Learned estimates of DFT results for possibly hypothetical materials:

According to ML-RPBE, the (100) face of WIn2O3 in P1, no. 1 has an adsorption energy of H by RPBE of 0.2 eV. At the ML model of the study of adsorption in HSE06 (starting from r2SCAN+rVV10's structures) level, the (112) surface of NaCuIn4 in Cmcm shows an adsorption energy of CO by HSE06 of -0.6 eV. At the ML-RPBE level, the (100) surface of LuMg2Sc3C4 in C2/m shows an adsorption energy of C by RPBE of 2.3 eV. According to an ML model of the study of adsorption in HSE06 (starting from r2SCAN+rVV10's structures), the (10-3) face of GeRhSe in P21, no. 4 has an adsorption energy of S by HSE06 of -0.4 eV.